Estimates, from a fitted model

For each compound: ML-estimated formation enthalpy [eV/atom]; ML-estimated Young's modulus [GPa]; ML-estimated Debye temperature [K]
NaEu2F7: -3.9, 81, 320
Cu3S2O8: -1.2, 65, 350
S5Sb3: -0.28, 38.5, 210
Na2Br2O4: -0.76, 32.4, 240
SmCd3: -0.35, 71, 210
Tl3Hg6Ge3SbS16: -0.37, 36.7, 170
NiInS: -0.47, 107, 300
RbHf6BI14: -1.0, 28.1, 120